Estimates from a network trained on simulations for materials that may not exist (not simulated directly)

Within ML-r2SCAN, tetragonal Ba2ZnSe2F2 [P-4m2, #115] is found to have a high-frequency dielectric constant ε∞ of 4.48.
tetragonal NaIn5Te4S4 [P-42m, #111] was studied in ML-r2SCAN, where its ion-clamped dielectric constant (r²SCAN) equals 6.52.